Approximate values from a learned model (not simulated directly):

ML-HSE06 run on Li3MnFeO6 in C2 finished: ε_∞ = 5.5
ML-r²SCAN run on YTiGa in P63/mmc finished: bulk elastic modulus = 78 GPa
ML-r²SCAN run on CaLa3MgSc16Sn3 in I4mm finished: estimated band gap = 0.0 eV
ML-r²SCAN run on LiGaTeS in Cc finished: static dielectric constant ε_0 = 9
ML-r²SCAN run on Cs2Li2SiO4 in C2/m, temperature: 300 finished: isotope-pure κ_ph at T = 300 K, averaged over directions (BTE, r2SCAN) = 1.3 W/m·K
ML-r2SCAN+D3 run on amorphous Ge26Ga7Se67 (remark: a learned potential made the glass) finished: estimated band gap E_g excluding band-tail states = 1.6 eV
ML-r2SCAN+rVV10 run on amorphous Mg33Sb9Se58 (remark: a learned potential made the glass) finished: mass density = 4.2 g cm⁻³
ML-r²SCAN run on Tc3Y gate on amorphous ZrO2 (remark: a learned potential made the glass; this method failed a lab check) finished: gate electrode EWF = 3.7 eV